Predictions of a model fitted to DFT for materials that may not exist (not simulated directly)

Ti4NiC2 (space group Cmcm), Ni and Ti on each other's sites, charge: 0 | ML-r2SCAN | total energy change on exchanging the positions of two nearby atoms 3.18 eV